## tetragonal ordered Hf0.5Ti0.5Mg4N4 (P-4, no. 81)
ML-DD-r2SCANH with spin-orbit coupling results
estimated band gap Eg: 3.83 eV

## tetragonal ordered ZnGe0.5Si0.5P2 (I-4, no. 82)
ML-HSE06 hybrid DFT results
estimated band gap Eg: 1.85 eV

## tetragonal SrPtSnO6 (P42nm, no. 102)
ML-HSE06 hybrid DFT results
estimated band gap Eg: 0.97 eV

## triclinic TeS2 (tellurium disulfide) (P1, no. 1)
ML-HSE06 hybrid DFT results
estimated band gap Eg: 1.95 eV

## orthorhombic CuVO3F (Pmn21, no. 31)
ML-HSE06 hybrid DFT results
estimated band gap Eg: 3.35 eV

## monoclinic KNiO2 (C2/c, no. 15)
ML-HSE06 hybrid DFT results
estimated band gap Eg: 2.89 eV

## BiZn2O3(OH)3 (Pnma)
ML-HSE06 hybrid DFT results
estimated band gap Eg: 3.19 eV

## orthorhombic AgAlTe2 (silver aluminum ditelluride) (Pmc21, no. 26)
ML-HSE06 hybrid DFT results
estimated band gap Eg: 1.48 eV

## Sr4Li5Lu3Zn6Bi2Te14 (P-1)
ML-HSE06 hybrid DFT results
estimated band gap Eg: 1.37 eV

## monoclinic La6Sb5P (C2/m, no. 12)
ML-HSE06 hybrid DFT results
estimated band gap Eg: 0.00 eV

## monoclinic Cu12ScZrTi4O7N11 (Pc, no. 7)
ML-HSE06 hybrid DFT results
estimated band gap Eg: 1.73 eV

## orthorhombic ScSbTe3 (Pnma, no. 62)
ML-HSE06 hybrid DFT results
estimated band gap Eg: 1.21 eV